Predictions of a model fitted to DFT for materials that may not exist (not calculations)

According to ML-DFT-r2SCAN, BaPr₂Th₃O₁₀ (Pc) has a sum of IR intensities of 16111 km/mol.